Within ML-r²SCAN with HSE06's shift, amorphous Ta72Zr28 oxide (remark: a learned potential made the glass; this method failed a lab check) is found to have an estimated Tauc gap of 4.7 eV.

non-crystalline Zr15.5Nb14.6Na1.6O68.3 was studied in ML-r²SCAN with HSE06's shift (remark: a learned potential made the glass; this method failed a lab check), where its estimated Tauc gap equals 4.3 eV.

Within ML-r²SCAN with HSE06's shift, non-crystalline Si25.9P4.3Na1.7Ta1.3O66.8 (remark: a learned potential made the glass; this method failed a lab check) is found to have an estimated Tauc gap of 6.2 eV.

Within ML-r²SCAN with HSE06's shift, amorphous Ni89Ge11 oxide (remark: a learned potential made the glass; this method failed a lab check) is found to have an estimated Tauc gap of 3.8 eV.

Within ML-r²SCAN with HSE06's shift, non-crystalline Nb19.3Ti5.1Te3.9Si1.8O69.9 (remark: a learned potential made the glass; this method failed a lab check) is found to have an estimated Tauc gap of 4.0 eV.

Within ML-r²SCAN with HSE06's shift, non-crystalline B27.2Al12.8O60 (remark: a learned potential made the glass; this method failed a lab check) is found to have an estimated Tauc gap of 7.2 eV.

amorphous Si67Mg13Sr10Ge10 oxide was studied in ML-r²SCAN with HSE06's shift (remark: a learned potential made the glass; this method failed a lab check), where its estimated Tauc gap equals 5.9 eV.

non-crystalline La33Hf5.8O61.2 was studied in ML-r²SCAN with HSE06's shift (remark: a learned potential made the glass; this method failed a lab check), where its estimated Tauc gap equals 5.0 eV.